ML-r²SCAN on a learned potential's paths predicts that migration of the radium vacancy in Ba₂₅Ra₇O₃₂ in R-3m, no. 166 (ion charge: 2, path: the easiest) has a migration barrier of 1.65 eV. ML-r²SCAN on a learned potential's paths predicts that migration of the oxygen vacancy in natroxalate (Na₂C₂O₄) (ion charge: -2, path: the easiest) has a migration barrier of 0.67 eV. ML-r²SCAN on a learned potential's paths predicts that migration of the zinc vacancy in Zn₃TeO₆ in R3, no. 146 (ion charge: -1, path: the easiest) has a migration barrier of 0.91 eV. ML-r²SCAN+rVV10 on a learned potential's paths gives S migration by the vacancy mechanism in Na3PuMg2V2HgS9 in Cm (charge: -2, path: the easiest) a migration barrier of 0.71 eV. ML-r²SCAN on a learned potential's paths gives migration of the lanthanum vacancy in TiLaF₇ in P2₁/c, no. 14 (ion charge: 1, path: the easiest) a migration barrier of 2.31 eV. ML-r²SCAN+rVV10 on a learned potential's paths gives migration of the tellurium vacancy in MgHgTe₂ in P-4m2, no. 115 (ion charge: -2, path: the easiest) a migration barrier of 0.93 eV. ML-HSE06 on a learned potential's paths gives Ba migration by the vacancy mechanism in Ba2Mn2OS2F2 in I4/mmm (charge: 2, path: the easiest) a migration barrier of 1.66 eV. ML-HSE06 on a learned potential's paths gives migration of the sulfur vacancy in V₁₂Sb₅S₂₇ in R-3m, no. 166 (ion charge: -2, path: the easiest) a migration barrier of 1.22 eV. ML-r²SCAN on a learned potential's paths gives migration of the carbon vacancy in phenanthrene (C₁₄H₁₀) (path: the easiest) a migration barrier of 0.94 eV. ML-r²SCAN on a learned potential's paths predicts that Ca migration by the vacancy mechanism in Ca3AlSn2 in Pnma (path: the easiest) has a migration barrier of 0.69 eV. ML-r²SCAN+U on a learned potential's paths predicts that migration of the oxygen vacancy in TiO₂ in P4₂/mnm, no. 136 (path: the easiest) has a migration barrier of 1.10 eV. ML-r²SCAN on a learned potential's paths predicts that Zn migration by the vacancy mechanism in ZnP2 in P43212 (charge: 2, path: the easiest) has a migration barrier of 1.24 eV. ML-r²SCAN+U on a learned potential's paths predicts that migration of the nickel vacancy in V₂NiTe₄ in P2₁/c, no. 14 (ion charge: 2, path: the easiest) has a migration barrier of 1.20 eV. ML-r²SCAN on a learned potential's paths gives N migration by the vacancy mechanism in BeThPO4N in P21/c (charge: 2, path: the easiest) a migration barrier of 2.20 eV. ML-HSE06 on a learned potential's paths predicts that zinc hopping between interstitial positions in WZnRa₂N₄ in Fddd, no. 70 (ion charge: 2, path: the easiest) has a migration barrier of 0.51 eV. ML-r²SCAN+rVV10 on a learned potential's paths gives lithium hopping between interstitial positions in Sc₃LiBr₈ in R-3m, no. 166 (path: the easiest) a migration barrier of 0.39 eV. ML-r²SCAN on a learned potential's paths gives O migration by the vacancy mechanism in Sr2PtWO6 in P21/c (charge: -2, path: the easiest) a migration barrier of 1.21 eV. ML-HSE06 on a learned potential's paths predicts that migration of the lithium vacancy in Li₃SbS₄ in I-42m, no. 121 (ion charge: 1, path: the easiest) has a migration barrier of 0.51 eV. ML-r²SCAN on a learned potential's paths gives migration of the oxygen vacancy in OsFe₁₁SrBa₂O₂₂ in P-3m1, no. 164 (ion charge: -2, path: the easiest) a migration barrier of 1.04 eV. ML-HSE06 on a learned potential's paths gives migration of the nitrogen vacancy in C₃₀H₃₀N₈O₆ in P-1, no. 2 (ion charge: 2, path: the easiest) a migration barrier of 1.15 eV. ML-HSE06 on a learned potential's paths predicts that Cu migration by the vacancy mechanism in Cu3TiTa3O11 in Cc (charge: 2, path: the easiest) has a migration barrier of 0.80 eV. ML-r²SCAN on a learned potential's paths predicts that oxygen hopping between interstitial positions in Pt₂PdCaO₆ in Cmmm, no. 65 (ion charge: -2, path: the easiest) has a migration barrier of 0.91 eV. ML-HSE06 on a learned potential's paths gives migration of the oxygen vacancy in NbYO₄ in P2/c, no. 13 (ion charge: -2, path: the easiest) a migration barrier of 0.85 eV. ML-r²SCAN on a learned potential's paths predicts that Cu migration by the vacancy mechanism in MnCu3 in I4/mmm (path: the easiest) has a migration barrier of 0.71 eV.